Estimates from a network trained on simulations for real and hypothetical materials:

Task: estimate the ML-r2SCAN+rVV10 result for Ba15La2Pt2Si13 (Cmmm, orthorhombic).
Answer: elastic modulus (E) 56 GPa